At the ML-r2SCAN meta-GGA level, a neutral V_C center in K6Be4O19C6 in #148 (at the C-rich extreme) shows a change of net moment of 0.00 μB.

According to ML-r2SCAN meta-GGA, a neutral V_Ca center in clinokurchatovite MgCaB2O5 (at the Ca-rich extreme) has a change of net moment of 1.86 μB.

At the ML-r2SCAN+rVV10 level, a neutral S vacancy in Y2AsS2 in C2/m (S-rich) shows a change of net moment of 0.01 μB.

According to ML-r2SCAN meta-GGA, a neutral V_Ti center in titanium phosphide (TiP) in #194 (at the Ti-rich extreme) has a change of net moment of 0.01 μB.

At the ML-r2SCAN meta-GGA level, a neutral V_Fe center in triiron aluminide (Fe3Al) in #221 (at the Fe-rich extreme) shows a change of net moment of -2.14 μB.

According to ML-r2SCAN meta-GGA, a neutral V_Ge center in manganese germanide Mn5Ge3 in #15 (at the Ge-rich extreme) has a change of net moment of 1.61 μB.

According to ML-r2SCAN meta-GGA, a neutral O vacancy in CaTa2O6 in Cc (O-rich) has a change of net moment of 0.00 μB.

At the ML-r2SCAN meta-GGA level, a neutral V_Mg center in intermetallic CaYMg2Pd9 in #2 (at the Mg-rich extreme) shows a change of net moment of 0.00 μB.

At the ML-r2SCAN+U level, a neutral V_O center in barium manganese tin oxide Ba8Mn5Sn2O20 in #2 (at the O-rich extreme) shows a change of net moment of 0.13 μB.

At the ML-r2SCAN meta-GGA level, a neutral Mg vacancy in MgCo6Sb4 in P-6m2 (Mg-rich) shows a change of net moment of -0.34 μB.

At the ML-r2SCAN meta-GGA level, a neutral V_O center in lanthanum bismuth yttrium oxide La2BiYO6 in #14 (at the O-rich extreme) shows a change of net moment of 0.00 μB.

According to ML-r2SCAN meta-GGA, a neutral Ca vacancy in Ca2AuZn2P3 in P63/mmc (Ca-rich) has a change of net moment of 0.01 μB.

At the ML-r2SCAN meta-GGA level, a neutral Ru vacancy in SrRu4Cu12 in Im-3 (Ru-rich) shows a change of net moment of 0.05 μB.

According to ML-r2SCAN meta-GGA, a neutral Ni vacancy in SrNiBi2 in Cmcm (Ni-rich) has a change of net moment of 0.00 μB.

According to ML-r2SCAN meta-GGA, a neutral Ge vacancy in Al12GeO20 in I23 (Ge-rich) has a change of net moment of 1.85 μB.

According to ML-r2SCAN+rVV10, a neutral La vacancy in La4BiSb3 in I4/mmm (La-rich) has a change of net moment of 0.00 μB.

According to ML-r2SCAN+U, a neutral V_O center in Ti3YAcTe7O24 in #163 (at the O-rich extreme) has a change of net moment of 0.00 μB.

At the ML-r2SCAN meta-GGA level, a neutral V_Sr center in strontium yttrium rhodium oxide Sr3YRhO6 in #167 (at the Sr-rich extreme) shows a change of net moment of 2.09 μB.

At the ML-r2SCAN meta-GGA level, a neutral P vacancy in TaP in I41md (P-rich) shows a change of net moment of 0.00 μB.

At the ML-r2SCAN meta-GGA level, a neutral O vacancy in BaSr3Ti4O12 in P4/mmm (O-rich) shows a change of net moment of 0.00 μB.

At the ML-r2SCAN meta-GGA level, a neutral V_Ni center in nickel platinum germanide Ni7PtGe8 in #2 (at the Ni-rich extreme) shows a change of net moment of 0.00 μB.

At the ML-r2SCAN meta-GGA level, a neutral Hg vacancy in HgSb2S in R3m (Hg-rich) shows a change of net moment of 0.00 μB.

At the ML-r2SCAN meta-GGA level, a neutral Ge vacancy in Nb3Ge in Pm-3n (Ge-rich) shows a change of net moment of -0.02 μB.

According to ML-r2SCAN meta-GGA, a neutral V_Ga center in gallium indium phosphide GaInP2 in #115 (at the Ga-rich extreme) has a change of net moment of 1.44 μB.